At the ML-r2SCAN level, Rh(SeO4)F (space group P-1) shows a stabilisation energy of the electron polaron of 115 meV. According to ML-r2SCAN, Cr2In14Te16S7O (space group Immm) has a stabilisation energy of the electron polaron of 23 meV.